Estimates, from a fitted model

Columns: ML-estimated formation enthalpy [eV per atom]; ML-estimated Debye temperature Θ_D [K]; ML-estimated bulk modulus [GPa]
Dy4Ag9P3S15 -0.88 217 60
Cs3InI6 -1.36 91.6 9.9
HfO3 -2.87 427 160
CaKPO4 -3.02 479 62
SrH4(IO)2 -1.37 187 20.6
Na7N2I -0.43 300 29.4
I4/mmm Ag(CoTe)2 -0.09 183 43.9
CuNi2As -0.24 274 152
CCsOP -0.91 147 14.8
Pb2Ag 0.05 122 52
Ge4Te3 -0.13 208 35.0
V3Co3Pt2S16 -0.63 337 58
SrCe0.97Y0.03O2.975 -3.53 405 112
Tb3P22 -0.50 385 60
TbIS -2.07 168 25.2
Ba0.8Mg3.2Sb2O9 -2.54 491 129
NaY2GaH10 -0.35 457 45.5
InO2 -1.53 430 187
ZnGeF6 -2.74 370 25.9
CsC3 0.11 169 22.1
KMgI3 -1.46 138 15.8
SbSe -0.23 191 39.8
Li8In3 -0.25 275 26.2
Ba3RuSO8 -2.47 297 75